Q: What does ML-r²SCAN give for Cu3Be on amorphous SiO2 (remark: a learned potential made the glass)?
A: The rigid work of separation is 0.68 J m⁻².

Task: estimate the ML-r²SCAN+U result for monoclinic CaLa4Mo2O12 [P21/m].
Answer: hole mass 9.2 m_e

Q: What does ML-r²SCAN with HSE06 band edges give for TiRu on Si(110), with segregated Pt (remark: this method failed a lab check)?
A: The Schottky barrier Φn is 0.59 eV.

Q: What does an ML model of a dielectric-dependent hybrid + spin-orbit coupling give for β-Al1.25Ga0.75O3/β-Al0.75Ga1.25O3 on β-Al1.25In0.25Ga0.5O3(−201) (remark: this method failed a lab check)?
A: The valence band offset of the first layer with respect to the second layer is -0.17 eV.

Q: What does ML-r²SCAN and PBEsol+U give for Ca2Ga2S5 [Pbca]?
A: The static k value is 12.7.

Q: What does ML-r²SCAN+rVV10 with HSE06 band edges give for P63mc CdS(10-10) on P-3m1 SnS2(0001)?
A: The valence band offset of the film with respect to the substrate is 1.02 eV.

Q: What does ML-r²SCAN give for the neutral Vac_N defect in cubic Cr3NZr3 [Fd-3m] (under nitrogen-rich conditions)?
A: The formation energy E_f is 4.16 eV.

Task: estimate the ML-r²SCAN result for the tetragonal InSn5Y8(121) surface [I-4].
Answer: vacuum work function 3.70 eV

Task: estimate the ML-HSE result for rhombohedral Cr2GeMnS6 [R3].
Answer: predicted band-gap energy 0.94 eV

Q: What does ML-r²SCAN give for the neutral Vac_O defect in orthorhombic Ga2O7Si2 [Pnma] (under oxygen-rich conditions)?
A: The formation energy E_f is 4.98 eV.

Q: What does ML-r²SCAN+rVV10 with HSE06 band edges give for the P_Se defect in rhombohedral In4P4SeZn [R3m] (Δμ at the growth limit of lowest defect ΔHf) (remark: further charges may be stable)?
A: The defect formation enthalpy with the Fermi energy at midgap is 0.09 eV.

Q: What does ML-r²SCAN give for tetragonal BiPt2ScSnZr [P-4m2]?
A: The hole mass is 0.56 m_e.